Machine-learning estimates, not calculations

## CuZn(110) bonded to Sr-terminated SrZrO3(010)
ML-predicted r2SCAN+rVV10 results
remark: this method failed a lab check: a work of adhesion's change between two substrates
work of separation W_sep: 1 J/m²